# Output of a DFT surrogate for known or invented materials (not first-principles results)

We ran ML-r2SCAN on PrYZn2P2O2 (space group P4mm) (remark: 4f levels left out) and found that its predicted band gap is 1.4 eV.
We ran ML-r2SCAN on La8Tc3Pt2 (space group C2/m) and found that its plasma frequency is 2.0 eV.
We ran ML-r2SCAN+rVV10 on tetragonal CuAl2 (110)/monoclinic HfSe3 (001) (remark: this method failed a lab check) and found that its work of separation is 0.9 J/m².
We ran ML-r2SCAN on Hf4InGaC2 (space group P-6m2) and found that its plasma frequency is 4.1 eV.
We ran ML-r2SCAN with HSE06 band edges on Er on Sr's site in Sr3InRhO6 (space group R-3c) (remark: further charges may be stable; 4f levels left out) and found that its transition level above valence band (+1/0) is 2.7 eV.
We ran ML-r2SCAN on Sr7YGaGe3S16 (space group P422) and found that its mean electron effective mass is 0.6 electron masses.
We ran ML-r2SCAN+rVV10 on Sc6C2S (space group P3m1) and found that its bulk modulus is 81 GPa.
We ran ML-r2SCAN+rVV10 on Rb2PtCl6 (space group Fm-3m) (remark: without LO-TO splitting) and found that its highest zone-center phonon frequency is 334 cm⁻¹.